formula & symmetry & case & method & heat of solution from its element [eV] \\
\hline
La & P63/mmc & dilute Fe solute & ML-DFT (r2SCAN) & 1.13 \\